About these data: all values are estimated by a machine-learned model of the named method and are neither calculated nor measured. Some random noise has been added.

Our ML-predicted HSE06 estimate of the pairwise binding energy for one Li atom in place of a host B atom paired with Sc at a site normally held by B at nearest-neighbour distance in zinc-blende BAs (remark: all defects neutral) is 1.3 eV.
ML-predicted HSE06 | Cu occupying one Mo site and substitutional Sb on the S site in adjacent positions in the bulk 2H-MoS2 lattice | pair dissociation energy (energy needed to split the neutral pair into isolated neutral defects) | about 0.78 eV
For the Fe_B substitutional defect paired with the As_N substitutional defect at nearest-neighbour distance in bulk hexagonal BN, ML-predicted HSE06 gives the binding energy (drop in energy from two distant neutral defects to one neutral pair) as 1.79 eV.
Method: ML-predicted HSE06; property: defect-pair binding energy (all species neutral, positive for attraction); structure: the 1NN complex of one Cr atom in place of a host Ti atom with an interstitial Zr atom in TiO2 (I41/amd); value: 4.75 eV.
The ML-predicted HSE06 value of the pair binding energy (energy of the isolated neutral defects minus that of the neutral pair) for hexagonal La2O3 containing Sb substituting for O and Pd occupying one La site as nearest neighbours is about 2.4 eV.
What does ML-predicted HSE06 give for the neutral-pair binding energy (positive when the pair is more stable than its separate neutral parts) of the nearest-neighbour configuration of substitutional P on the F site and the Ag-on-Ca substitution in CaF2 (Fm-3m)? 3.0 eV.
Using ML-predicted HSE06, we find that the defect-defect binding energy for an added Li atom on top of the layer with one Sn atom in place of a host Te atom as its nearest neighbour in monolayer MoTe2 (remark: all defects neutral) is 1.46 eV.
For one Nb atom in place of a host Zn atom immediately neighbouring a single In vacancy in InGaZnO4 (P2/m) (remark: all defects neutral), we find the ML-predicted HSE06 binding energy to be 5.43 eV.
The pair binding energy for hexagonal La2O3 with the S_i defect sitting right next to the Nb-on-La substitution (remark: all defects neutral), according to ML-predicted HSE06, is 4.6 eV.
